Learned estimates of DFT results for possibly hypothetical materials (not first-principles results):

With ML-r2SCAN on a learned potential's paths, we obtain for Te migration by the vacancy mechanism in GdBiTe3 (R-3m) (charge: -2, path: the easiest) a migration barrier of 1.2 eV.

With ML-r2SCAN on a learned potential's paths, we obtain for v<sub>Se</sub> migration in V<sub>5</sub>Se<sub>8</sub> (No. 194) (path: the easiest) a migration barrier of 1.6 eV.

With ML-HSE06 on a learned potential's paths, we obtain for Mg migration by the vacancy mechanism in MgSiP2 (I-42d) (charge: 2, path: the easiest) a migration barrier of 0.5 eV.

With ML-r2SCAN+U on a learned potential's paths, we obtain for v<sub>Se</sub> migration in VSe<sub>2</sub> (No. 136) (ion charge: -2, path: the easiest) a migration barrier of 0.9 eV.